La₅YGe₄ (space group P1), (001) surface plane by ML-DFT-r2SCAN => work function φ 2.50 eV
Cr (space group Fm-3m), (111) surface by ML-r2SCAN+rVV10 => work function φ 4.06 eV